Surrogate-model predictions (not calculations):

CdAlVS₄ (space group Imma); ML-r²SCAN shifted to the HSE06 gap; absorption threshold for vertical transitions at α = 1 μm⁻¹: 2.03 eV
ordered K₀.₅Na₀.₅VMoO₆ (space group P1); ML-r²SCAN+rVV10 shifted to the HSE06 gap; absorption threshold for vertical transitions at α = 1 μm⁻¹: 3.86 eV
SnOsF₆ (space group P-1); ML-r²SCAN+U shifted to the HSE06 gap; absorption threshold for vertical transitions at α = 1 μm⁻¹: 2.46 eV
SrCl₂ (space group Pbca); ML-r²SCAN shifted to the HSE06 gap with spin–orbit coupling; absorption threshold for vertical transitions at α = 1 μm⁻¹: 6.77 eV
PuOsC₂O₄F₂ (space group C2/m); ML-r²SCAN shifted to the HSE06 gap; absorption threshold for vertical transitions at α = 1 μm⁻¹: 2.17 eV
Nb₃SI₇ (space group C2/m); ML-r²SCAN shifted to the HSE06 gap; absorption threshold for vertical transitions at α = 1 μm⁻¹: 1.28 eV
Ba₂HfMoSe₂O₁₀ (space group R3); ML-r²SCAN+rVV10 shifted to the HSE06 gap; absorption threshold for vertical transitions at α = 1 μm⁻¹: 3.13 eV
C₁₈H₁₃F₂N₃OS (space group P-1); ML-r²SCAN+rVV10 shifted to the HSE06 gap; absorption threshold for vertical transitions at α = 1 μm⁻¹: 3.48 eV
RbIClF (space group R3m); ML-r²SCAN+rVV10 shifted to the HSE06 gap; absorption threshold for vertical transitions at α = 1 μm⁻¹: 4.19 eV
Bi₃Sc₅O₁₂ (space group Ia-3d); ML-r²SCAN shifted to the HSE06 gap with spin–orbit coupling; absorption threshold for vertical transitions at α = 1 μm⁻¹: 3.76 eV
Sc₂CrVO₆ (space group R3); ML-r²SCAN+U shifted to the HSE06 gap; absorption threshold for vertical transitions at α = 1 μm⁻¹: 3.18 eV
BeAg₂OsBr₈ (space group P-1); ML-r²SCAN+rVV10 shifted to the HSE06 gap; absorption threshold for vertical transitions at α = 1 μm⁻¹: 1.20 eV
HfOF2 (space group C2221); ML-r²SCAN shifted to the HSE06 gap; absorption threshold for vertical transitions at α = 1 μm⁻¹: 7.34 eV
LaAlIrF₆ (space group P312); ML-r²SCAN shifted to the HSE06 gap; absorption threshold for vertical transitions at α = 1 μm⁻¹: 3.17 eV
Hf(OH)Cl (space group P4₂nm); ML-r²SCAN+rVV10 shifted to the HSE06 gap; absorption threshold for vertical transitions at α = 1 μm⁻¹: 5.31 eV
ordered Na₀.₅Cs₀.₅TlTe (space group P-3m1); ML-r²SCAN+rVV10 shifted to the HSE06 gap; absorption threshold for vertical transitions at α = 1 μm⁻¹: 2.01 eV
ZnPbF4 (space group P-1); ML-r²SCAN shifted to the HSE06 gap; absorption threshold for vertical transitions at α = 1 μm⁻¹: 6.03 eV
Si3SnTe3Os3RhSe (space group P-1); ML-r²SCAN shifted to the HSE06 gap; absorption threshold for vertical transitions at α = 1 μm⁻¹: 1.20 eV
Ra2PaSb3 (space group C2/m); ML-r²SCAN+rVV10 shifted to the HSE06 gap; absorption threshold for vertical transitions at α = 1 μm⁻¹: 1.21 eV
PbCr3O10 (space group Pbcn); ML-r²SCAN shifted to the HSE06 gap with spin–orbit coupling; absorption threshold for vertical transitions at α = 1 μm⁻¹: 3.07 eV
SrYCuSe3 (space group P21/m); ML-r²SCAN+rVV10 shifted to the HSE06 gap; absorption threshold for vertical transitions at α = 1 μm⁻¹: 2.35 eV
CeAg3Te3 (space group R-3); ML-r²SCAN+rVV10 shifted to the HSE06 gap; absorption threshold for vertical transitions at α = 1 μm⁻¹: 1.99 eV
Au₃NbTe₄ (space group Fmm2); ML-r²SCAN+rVV10 shifted to the HSE06 gap; absorption threshold for vertical transitions at α = 1 μm⁻¹: 1.50 eV
Ge₁₇H₁₇BrClNO₃ (space group P-1); ML-r²SCAN+rVV10 shifted to the HSE06 gap; absorption threshold for vertical transitions at α = 1 μm⁻¹: 2.49 eV